Machine-learning estimates, not calculations

* α-Al2O3 in R-3c, 1NN complex of one Hf atom in place of a host Al atom with the Cu interstitial: surrogate HSE06 (remark: shallow levels aren't counted) position of the +4/+3 level above the VBM 0.37 eV